At the ML-HSE06 level, MoTeSe4 (C2/c) shows an estimated E_g of 0.17 eV.
According to ML-r2SCAN, Lu2Co3Al9 (Cmcm) has a bulk modulus B_0 of 123 GPa.
According to ML-r2SCAN, La2Cu2Ag (Cmmm) has a bulk modulus B_0 of 60 GPa.
At the ML model of a dielectric-dependent hybrid with spin–orbit coupling level, the interface of β-(AlxIn1−x)2O3 (x = 0.75) with β-AlxIn1−xGaO3 (x = 0.5), strained to β-Ga2O3 (010) (remark: this method failed a lab check) shows a ΔE_v (β-Al1.5In0.5O3 relative to β-Al0.5In0.5GaO3) of -0.44 eV.
According to ML-HSE06 with spin–orbit coupling, the interface of Si1−xGex (x = 0.875) with InAs, strained to Ge (110) (remark: this method failed a lab check) has a ΔE_c (InAs relative to Si0.125Ge0.875) of -0.50 eV.
According to ML-r2SCAN and r2SCAN+rVV10, Cs2WO2Br4 (P21/c) has an ε_inf of 3.22.
According to ML-r2SCAN+rVV10, KLiSb2Se4 (P1) has a modulus of rigidity of 8.3 GPa.
At the ML-r2SCAN+rVV10 level, SiGeSe4 (1 1 0) (I-4) shows an IP of 5.95 eV.
According to ML-r2SCAN+rVV10, RbKFe2O4 (Pbca) (temperature: 300) has an average lattice thermal conductivity κ_L at 300 K without isotope scattering (Boltzmann transport equation, r2SCAN) of 1.11 W/m·K.
According to ML-GW (G₀W₀@r2SCAN), ThHf3Ti4TeSe23 (Pm) has an estimated E_g of 0.81 eV.
At the ML-r2SCAN+rVV10 level, the ML ZrNCl/Zn(0001) interface shows an unrelaxed work of separation W_sep of 0.31 J m-2.
According to ML-r2SCAN+rVV10, the (0001) surface of WS2 (P63/mmc) has an IP of 5.58 eV.
According to ML-r2SCAN, MgPd2Ag6 (C2/m) has a ħω_p of 6.81 eV.
At the ML-r2SCAN level, Li4PtGeO6 (C2) shows a static dielectric constant κ of 13.5.
At the ML-PBEsol level, PdCd2 (0 0 1) (I4/mmm) shows a surface energy γ of 0.90 J m-2.
According to ML-r2SCAN, Ti3Mn3O (Fd-3m) has a modulus of rigidity of 104 GPa.
According to ML-r2SCAN, KCrSnS4 (1 1 -1) (Pm) has an IP of 5.09 eV.
According to ML-r2SCAN, Sc2Si4As3P6 (1 2 1) (Immm) has a surface energy γ of 0.72 J m-2.
According to ML-HSE06 with spin–orbit coupling, the interface of InAs with In0.125Al0.8125Ga0.0625Sb, strained to In0.25Al0.75Sb (001) (remark: this method failed a lab check) has a ΔE_v (InAs relative to In0.125Al0.8125Ga0.0625Sb) of -0.12 eV.
At the ML-r2SCAN level, amorphous Lu2O3-ZrO2 (43.9 mol% Lu2O3, balance ZrO2) (remark: a learned potential made the glass) shows a dielectric constant κ (static) of 18.4.
According to ML-r2SCAN, Ge8Se7S (0 0 1) (P21/m) has a surface energy γ of 0.14 J m-2.
At the ML-r2SCAN level, Pd2DyNi (10-10) (P63/mmc) shows a surface energy γ of 1.57 J m-2.
At the ML-r2SCAN level, amorphous Al2O3-SiO2-TiO2 (28.2 mol% Al2O3 and 23.1 mol% TiO2, balance SiO2) (remark: a learned potential made the glass) shows an estimated band gap E_g including band-tail states of 3.10 eV.
According to ML-HSE06 with spin–orbit coupling, GaAs/InAs on In0.125Ga0.875As(110) (remark: this method failed a lab check) has a ΔE_c (InAs relative to GaAs) of -0.40 eV.